Estimates for ideal, clean interfaces

Crystal	Functional	Remark	Work of separation [J/m²]
monoclinic Cu2SiS3(010) covered by hexagonal Pm(0001)	ML-predicted r2SCAN+rVV10	this method failed a lab check: work of separation	2.3
cubic YRh2(100) covered by hexagonal Ti(10-11)	ML-predicted r2SCAN+rVV10	-	4.5
CoAl(110) in contact with brookite-structured TiO2(110)	ML-predicted r2SCAN+rVV10	this method failed a lab check: a work of adhesion's change between two substrates	1
tetragonal W2B(211) covered by cubic NdS(100)	ML-predicted r2SCAN+rVV10	-	2.2